Crystal & Symmetry & Theory & Mean energy of the longitudinal polar phonons [meV] \\
\hline
monoclinic CdMg2S3 & Cc, #9 & ML-DFT-r2SCAN & 43.6 \\
triclinic Na3Al4AgSe6S2 & P-1, #2 & ML-DFT-r2SCAN & 25.4 \\
Tb2O2Te & I4/mmm & ML-DFT-r2SCAN & 32.5 \\
monoclinic NiTiSi2O7 & C2, #5 & ML-DFT-r2SCAN & 79.2 \\
monoclinic CdHgS2 & Cm, #8 & ML-DFT-r2SCAN & 24.8 \\
Sr2UZnCl9F & P-1 & ML-DFT-r2SCAN & 25.7 \\
KLiLu6Si5O20 & Pnnm & ML-DFT-r2SCAN & 60.7 \\
orthorhombic Pb2Bi2O7 & Cmc2_1, #36 & ML-DFT-r2SCAN & 44.6 \\